Machine-learning estimates for possibly hypothetical materials (not calculations)

ML-r2SCAN+rVV10 predicts that non-crystalline (Ti₀.₆₆Hf₀.₃₄)O₂ (remark: a learned potential made the glass) has a mass per unit volume of 5.9 g/cm^3.